crystal & symmetry & system & method & remark & result \\
\hline
tetragonal La7YP8O24(120) surface & I4/m & from the bulk band edges & ML-r²SCAN & - & ionization energy 5.13 eV \\
a-Al2O3–crystalline Au3V interface & - & - & ML-r²SCAN & a learned potential made the glass & work of separation W_sep without relaxation 1.17 J/m2 \\
Cu3Ge(100) on TlBiTe2(10-14) & - & - & ML-r²SCAN+rVV10 & this method failed a lab check & W_sep 0.91 J/m2 \\
triclinic Sc6Te4ClO4F & P1 & - & ML-r²SCAN & - & conduction-band effective mass 1.58 m₀ \\
a-Ge–As–Se (24 at.% Ge, 28 at.% As and 48 at.% Se) & - & - & ML-r²SCAN & a learned potential made the glass & low-frequency dielectric constant 11.5 \\
tetragonal NbBe4Ge6 & I-42m & - & ML-r²SCAN & - & plasma energy ħω_p 3.79 eV \\
triclinic Mo6H12N2O3 & P-1 & - & ML-HSE06 & - & predicted energy band gap 1.50 eV \\
orthorhombic CaCu(AsO4)(OH) & P2_12_12_1 & 300 K & ML-r²SCAN+U & - & lattice thermal conductivity κ_l in the absence of isotopic disorder 2.67 W/mK \\
orthorhombic Ca2ZnAl & Amm2 & - & ML-r²SCAN & - & predicted energy band gap 0.00 eV \\
Ti2Pd3/diamond(111) Schottky contact & - & - & ML-r²SCAN & - & specific interfacial energy 2.87 J/m2 \\
monoclinic BaFe2S3 & Pm & - & ML-r²SCAN & without LO-TO splitting & highest Γ-point phonon frequency 386 cm-1 \\
CaMn2Co5 & P4/nmm & - & ML-r²SCAN & - & bulk elastic modulus 90 GPa \\
amorphous Ti76Ni24 oxide & - & - & ML-r²SCAN with HSE06's shift & a learned potential made the glass; this method failed a lab check & predicted E_Tauc 3.93 eV \\
amorphous Al50La50 oxynitride with 11% N & - & - & ML-r²SCAN+rVV10 & a learned potential made the glass & formation energy per atom -3.25 eV per atom \\
MgMn2F6 & R3 & - & ML-r²SCAN+U & - & conduction-band effective mass 0.56 m₀ \\
ML GeSe/Ru(11-20) interface & - & - & ML-r²SCAN+rVV10 & - & ideal work of separation (unrelaxed) 5.01 J/m2 \\
monoclinic W3Sb2O12 & P2_1/c & - & ML-r²SCAN+U & - & predicted energy band gap 3.00 eV \\
orthorhombic Cs5Nb2S4Br9 & Immm & V_{Br} & ML-DD-RSH-CAM & further charges may be stable & (+1/0) level relative to the valence band maximum 1.63 eV \\
hexagonal Ti3Co2Ga3 & P-62m & - & ML-r²SCAN & - & plasma energy ħω_p 2.88 eV \\
CdTi2Sn2O7 & C2/c & - & ML-r²SCAN+rVV10 & - & conduction-band effective mass 1.36 m₀ \\
Pd3Pb on Cd2SeTe(001) & - & - & ML-r²SCAN & - & specific interfacial energy 0.50 J/m2 \\
rhombohedral BaSc4O7 & R3 & - & ML-r²SCAN & - & conduction-band effective mass 1.95 m₀ \\
rhombohedral Y2Pt3Sb & R-3m & - & ML-r²SCAN & - & bulk elastic modulus 144 GPa \\
triclinic Fe2Co13(-113) surface & P-1 & - & ML-RPBE & - & E_ads(N) from RPBE -0.34 eV \\